Note: every value here is a machine-learned estimate of the named method's result; none was calculated or measured. Some random noise has been added.

[ML-HSE06] The defect-pair binding energy for the nearest-neighbour pair of substitutional As on the Ge site and F substituting for Ge in SiGe (F-43m) (remark: all defects neutral) is about 0.8 eV.
Property: neutral binding energy (referenced to the two isolated neutral defects, positive if pairing is favoured); system: a single Li atom replacing Ge and an extra C atom between lattice sites in adjacent positions in the Ge lattice; ML-HSE06 value: 2.9 eV.
For the 1NN complex of Bi substituting for Si with a single H interstitial in SiGe, the neutral-state binding energy expected from ML-HSE06 is about 0.58 eV.
ML-HSE06 | the B interstitial next to a single Pt atom replacing Si in silicon | binding energy (neutral pair relative to its separate neutral parts, positive if bound) | 2.4 eV
For the interstitial-to-cluster binding energy for the defect in germanium made by adding a single Mo interstitial to a cluster of four Sb substituted next to a vacancy (remark: all defects neutral), the ML-HSE06 value is 1.4 eV.
Evaluating the defect-pair binding energy (all species neutral, positive for attraction) for a single vanadium atom replacing Ge next to an extra C atom between lattice sites in SiGe, ordered as zinc blende (the real alloy is random) with ML-HSE06 gives 2.91 eV.
According to ML-HSE06, the neutral-pair binding energy (positive when the pair is more stable than its separate neutral parts) for one H atom in an interstitial position with a single S interstitial as its nearest neighbour in SiGe, ordered as zinc blende (the real alloy is random) equals 1.0 eV.
The ML-HSE06 functional places the pair binding energy (energy of the isolated neutral defects minus that of the neutral pair) for the 1NN complex of the Cr_i defect with Se at a site normally held by Ge in SiGe at about 0.5 eV.
With exchange and correlation described by ML-HSE06, the stepwise interstitial binding energy for the defect in Ge made by adding an interstitial Co atom to a vacant site bordered by one In in substitutional positions (remark: all defects neutral) is about 2.6 eV.
Applied to the nearest-neighbour configuration of a substitutional Ga atom and the F interstitial in Ge (Fd-3m) (remark: all defects neutral), ML-HSE06 gives the pair binding energy as 0.66 eV.
Question: For the nearest-neighbour pair of the Ru_i defect and substitutional C in Ge (Fd-3m), what is the defect-pair binding energy (all species neutral, positive for attraction) in ML-HSE06? Answer: about 1.0 eV.
Next is interstitial O held at a complex of one vacancy and three B on adjoining lattice sites in germanium (remark: all defects neutral), where ML-HSE06 puts the interstitial-to-cluster binding energy at about 2.6 eV.
Note on a complex of one vacancy and one C and three Ga on adjoining lattice sites in Si (Fd-3m) (remark: all defects neutral): total cluster binding energy with ML-HSE06 is about 4.00 eV.
For a pair of adjacent defects in silicon comprising In substituting for Si and the Sc-on-Si substitution, the binding energy (drop in energy from two distant neutral defects to one neutral pair) expected from ML-HSE06 is about 0.8 eV.
For the nearest-neighbour pair of substitutional As on the Ge site and Pt substituting for Ge in germanium, the pair dissociation energy (energy needed to split the neutral pair into isolated neutral defects) at the ML-HSE06 level of theory is about 1.1 eV.
The defect-pair binding energy obtained with ML-HSE06 for a defect pair in silicon with substitutional Se next to Ni occupying one Si site (remark: all defects neutral) is about 2.18 eV.
With the ML-HSE06 functional, the defect-pair binding energy (all species neutral, positive for attraction) for Mn at a site normally held by Si with an extra C atom between lattice sites as its nearest neighbour in SiGe (F-43m) works out to 2.41 eV.
